# Predictions of a model fitted to DFT for possibly hypothetical materials (not simulated directly)

When a Cd interstitial (Cd_{i}) in ordered Hg0.25Cd0.75Cl2 [R-3m] (at the allowed chemical potentials that minimize its formation energy) is calculated with ML-r²SCAN+rVV10 with HSE06 band edges (remark: further charges may be stable), the ΔHf (EF = E_VBM + Eg/2) is 0.26 eV.
We ran ML-r²SCAN with HSE06 band edges on a Si dopant on a B site (Si_{B}) in SrBS2 [C2/m] (at the allowed chemical potentials that minimize its formation energy) (remark: further charges may be stable) and found that its ΔHf (EF = E_VBM + Eg/2) is 1.79 eV.
When a Mg dopant on a Hf site (Mg_{Hf}) in ordered Hf0.5Ti0.5O2 [P-1] (at the allowed chemical potentials that minimize its formation energy) is calculated with ML-r²SCAN with HSE06 band edges (remark: further charges may be stable), the ΔHf (EF = E_VBM + Eg/2) is 1.23 eV.
When a Br dopant on a Te site (Br_{Te}) in Ag3InSc2Te6 [I-4] is calculated with an ML model of the study of a defect (r²SCAN+rVV10, against HSE06's band edges) (remark: further charges may be stable), the defect formation energy for a midgap Fermi level, minimized over the allowed atomic chemical potentials is 1.01 eV.
We ran ML-r²SCAN+rVV10 with HSE06 band edges on a Co dopant on a Bi site (Co_{Bi}) in La3Cu3Bi4 [I-43d] (at the allowed chemical potentials that minimize its formation energy) (remark: further charges may be stable) and found that its ΔHf (EF = E_VBM + Eg/2) is 2.35 eV.
When a H interstitial defect (H_{i}) in ordered PbZr0.8Ti0.2O3 [Cm] (at the allowed chemical potentials that minimize its formation energy) is calculated with ML-r²SCAN with HSE06 band edges (remark: further charges may be stable), the ΔHf (EF = E_VBM + Eg/2) is 0.60 eV.
We ran an ML model of the study of a defect (r²SCAN, against HSE06's band edges, with one trapped carrier's self-interaction removed) on a Br dopant on a S site (Br_{S}) in BeS [F-43m] (remark: further charges may be stable) and found that its defect formation energy for a midgap Fermi level, minimized over the allowed atomic chemical potentials is 0.88 eV.
When a Pd dopant on an Ag site (Pd_{Ag}) in Ag2GeSeF2 [Cmc2_1] is calculated with an ML model of the study of a defect (r²SCAN, against HSE06's band edges) (remark: further charges may be stable), the defect formation energy for a midgap Fermi level, minimized over the allowed atomic chemical potentials is 1.07 eV.